Estimates, from a fitted model

Columns: ML-estimated elastic constant C13 [GPa]; ML-estimated Debye temperature [K]; ML-estimated formation energy [eV/atom]; ML-estimated Young's modulus [GPa]; ML-estimated thermal conductivity [W/mK]
Li3O0.04N0.96: 7.1, 676, -0.46, 82, 6.6
Mg0.98Pd0.02O2H2 [No. 164]: 9, 573, -1.89, 89, 14.8
Sr3As2O8 [No. 166]: 58, 387, -2.62, 105, 2.53
DyCd2: 48, 219, -0.38, 82, 25.1
Cu3Ni4F14: 80, 413, -2.13, 104, 4.58
Dy0.9Y0.1: 24, 179, -0.06, 59, 7.8
Ba3YbRhO6 [R-3c]: 61, 309, -2.78, 127, 1.51
Cs3MgCl5: 8, 161, -2.33, 20.5, 0.57
CO4Zn2: 80, 396, -1.74, 86, 2.51
Rb3Se [P63/mmc]: 4.3, 104, -0.91, 8.0, 3.54
Nb2Si: 120, 484, -0.61, 295, 27.5
CaNiC2O6: 71, 557, -1.99, 128, 4.92
Li2FeH4: 24, 627, -0.33, 91, 3.06
RbLuBr4: 8.0, 123, -2.12, 18.1, 0.73
Al0.4Sc0.6N [No. 186]: 120, 772, -1.88, 294, 9.5
YCo0.02Ni1.98B2C: 130, 507, -0.52, 206, 24.3
Li6Co4Cl15: 14, 254, -1.55, 31.4, 1.46
F2: 2.7, 157, -0.22, 8.9, 2.33
CsRb2VO4: 23, 208, -2.34, 30.0, 0.85
Si2AsRu2: 120, 407, -0.50, 245, 10.1
NdIn3Ga3P3S18: 20, 241, -0.78, 40.5, 1.13
Ge2PdO4: 78, 391, -1.62, 122, 6.0